These calculated values have been blurred a little, so none is exact

With approximate HSE06, we obtain for Crᵢ migration in α-quartz GeO₂ (+2 charge state, unpaired electrons: 4) a migration barrier (along [0 0 1]) of 0.49 eV.
With approximate r2SCAN, we obtain for Rh-vacancy-assisted migration of Rh-site Ru in Rh a migration barrier (in all three dimensions) of 2.25 eV.
With approximate r2SCAN, we obtain for Sb migration by the interstitial mechanism in MgO in Fm-3m (rock-salt, charge +5) (remark: 1 of the search's elastic bands or relaxations gave no result, which could hide a lower path; In r2SCAN another form that isn't compact lies up to 0.5 eV below the one that the barrier counts from) a migration barrier (in all three dimensions) of 3.51 eV.
With approximate r2SCAN, we obtain for H migration by the interstitial mechanism in LaAlO3 in R-3c (rhombohedral, charge -1) a migration barrier (within the (0 0 1) plane) of 1.23 eV.
With approximate r2SCAN, we obtain for Cu migration by the interstitial mechanism in In2O3 in Ia-3 (bixbyite, charge +2, unpaired electrons: 1) a migration barrier (in all three dimensions) of 0 eV.
Calculations on Oᵢ migration in GaSb (neutral) with approximate r2SCAN yield a migration barrier (in all three dimensions) of 1.44 eV.
Calculations on Sr migration by the vacancy mechanism in SnO2 in P42/mnm (rutile, on Sn's site, paired with a vacancy of Sn, charge -6) with approximate r2SCAN (remark: The guest and the vacancy have formal charges of one sign, so they may repel, and be kept together only by the definition) yield a migration barrier (in all three dimensions) of 2.1 eV.
With approximate HSE06, we obtain for O-vacancy-assisted migration of O-site S in rutile TiO₂ (+2 charge state) a migration barrier (within the (0 0 1) plane) of 1.94 eV.